Learned estimates of DFT results for known or invented materials:

hafnium molybdenum oxide (HfMoO5) (C2/c, No. 15), (100) surface, from the bulk band edges by ML-HSE06 -> valence band maximum below the vacuum level 8.21 eV
Rb2Th3HC9N12 (010) (P-1, No. 2), from the bulk band edges by ML-HSE06 -> valence band maximum below the vacuum level 5.83 eV
CdCN2 (010) (P2_1/c, No. 14), from the bulk band edges by ML-r2SCAN+rVV10 -> valence band maximum below the vacuum level 5.58 eV
BaHf(AsO4)2 (31-1) (C2/m, No. 12), from the bulk band edges by ML-HSE06 -> valence band maximum below the vacuum level 8.74 eV
calcium tungsten sulfide (Ca3WS6) (C2/c, No. 15), (001) surface, from the bulk band edges by ML-HSE06 -> valence band maximum below the vacuum level 5.63 eV
CsKTeO3 (0001) (P-3m1, No. 164), from the bulk band edges by ML-HSE06 -> valence band maximum below the vacuum level 4.77 eV
potassium sodium manganese oxide (KNaMnO2) (C2/c, No. 15), (001) surface, from the bulk band edges by ML-r2SCAN -> valence band maximum below the vacuum level 2.11 eV
silver aluminum selenide (AgAlSe2) (P3m1, No. 156), (10-11) surface, from the bulk band edges by ML-r2SCAN -> valence band maximum below the vacuum level 5.84 eV
FeN (Fm-3m), (210) surface, from the bulk band edges by ML-HSE06 -> valence band maximum below the vacuum level 5.20 eV
magnesium cadmium zinc selenide (MgCdZn2Se4) (I-42m, No. 121), (100) surface, from the bulk band edges by ML-r2SCAN+rVV10 -> valence band maximum below the vacuum level 6.22 eV
LiBa2BrO6 (100) (Fm-3m, No. 225), from the bulk band edges by ML-r2SCAN+rVV10 -> valence band maximum below the vacuum level 4.24 eV
C9H10HoNO9 (-211) (P-1, No. 2), from the bulk band edges by ML-r2SCAN (remark: 4f levels left out) -> valence band maximum below the vacuum level 6.65 eV
Rb2Cu4GeO7 (11-20) (R3, No. 146), from the bulk band edges by ML-r2SCAN -> valence band maximum below the vacuum level 4.74 eV
C8H10Cl2MnGa4O2 (C2/c), (110) surface, from the bulk band edges by ML-r2SCAN+rVV10 -> valence band maximum below the vacuum level 5.35 eV
SiRuTe (010) (P2_1/c, No. 14), from the bulk band edges by ML-r2SCAN -> valence band maximum below the vacuum level 5.20 eV
zinc beryllium oxide (ZnBeO2) (Pmn2_1, No. 31), (110) surface, from the bulk band edges by ML-HSE06 -> valence band maximum below the vacuum level 7.16 eV
SiMoPdW2Se9 (001) (P2_1/c, No. 14), from the bulk band edges by ML-HSE06 -> valence band maximum below the vacuum level 5.46 eV
Cs2Sr3Ag2GeS7 (10-1) (Cm, No. 8), from the bulk band edges by ML-r2SCAN -> valence band maximum below the vacuum level 3.90 eV
BaMnAsF (101) (P4/nmm, No. 129), from the bulk band edges by ML-HSE06 -> valence band maximum below the vacuum level 3.97 eV
terbium bismuth vanadium oxide (TbBiV2O8) (I-4m2, No. 119), (112) surface, from the bulk band edges by ML-HSE06 (remark: 4f levels left out) -> valence band maximum below the vacuum level 8.02 eV
Fr3Tl3S7O27 (100) (Fddd, No. 70), from the bulk band edges by ML-HSE06 -> valence band maximum below the vacuum level 8.83 eV
cesium manganese fluoride (Cs2MnF6) (Fm-3m, No. 225), (110) surface, from the bulk band edges by ML-HSE06 -> valence band maximum below the vacuum level 9.82 eV
francium protactinium sulfide (Fr3PaS4) (Cmmm, No. 65), (110) surface, from the bulk band edges by ML-r2SCAN+rVV10 -> valence band maximum below the vacuum level 3.30 eV
SrFeOSe (P1), (211) surface, from the bulk band edges by ML-r2SCAN -> valence band maximum below the vacuum level 4.02 eV